Estimates for ideal, clean interfaces

## orthorhombic Sr₂Sn(100)/perovskite GdScO₃(110) stack
ML-r²SCAN+rVV10 results
W_sep: 1.56 J/m^2

## trigonal AgScSe₂(101̄0)/orthorhombic BaZnOS(001) stack
ML-r²SCAN+rVV10 results
W_sep: 0.89 J/m^2

## cubic MgAg(110)/cubic K₂PtCl₆(110) stack
ML-r²SCAN+rVV10 results
remark: this method failed a lab check: work of separation
W_sep: 0.76 J/m^2

## monoclinic HfTe₃(001)/orthorhombic FeSe₂(001) stack
ML-r²SCAN+rVV10 results
remark: this method failed a lab check: work of separation
W_sep: 0.52 J/m^2